SrPbF6 (strontium hexafluoroplumbate) [#148] by ML-DFT-r2SCAN => me* 1.05 mₑ
Pd2B2O5 [#148] by ML-DFT-r2SCAN => me* 3.6 mₑ